Surrogate-model predictions

{"formula": "Cmcm CaAg(001) on I41/amd NbBO4(100)", "xc": "surrogate r2SCAN+rVV10", "remark": "this method failed a lab check: work of separation", "W_sep [J m-2]": 1.82}
{"formula": "P63/mmc CuS(0001) on P63mc ZnO(0001)B", "xc": "surrogate r2SCAN+rVV10", "remark": "this method failed a lab check: work of separation", "W_sep [J m-2]": 1.44}